ML estimates for possibly hypothetical materials (not calculations)

ML-r²SCAN run on Bi2BeS4 (P21/c) finished: mean electron mass = 0.6 m_e